Rough figures, taken from calculations and perturbed at random

| compound | case | theory | remark | result |
|---|---|---|---|---|
| monoclinic hafnium oxide | Zr_i diffusion, net charge +4 | approximate HSE06 | - | migration barrier (along [1 0 0]) 2.39 eV |
| alpha-alumina | C incorporated on the O sublattice adjacent to a H interstitial | approximate HSE06 | - | binding energy (positive if they attract) (C_O(-1) + H_i(+1) → C_O–H_i(0)) 2.34 eV |
| aluminum nitride (AlN) | Hf incorporated on the Al sublattice adjacent to a N vacancy | approximate HSE06 | - | binding energy (positive if they attract) (Hf_Al(+1) + v_N(+1) → Hf_Al–v_N(+2)) -0.4 eV |
| 4H-silicon carbide | C self-interstitial adjacent to a F interstitial | approximate HSE06 | the host may rearrange around C_i–F_i(+3) | binding energy (positive if they attract) (C_i(+2) + F_i(+1) → C_i–F_i(+3)) 1.41 eV |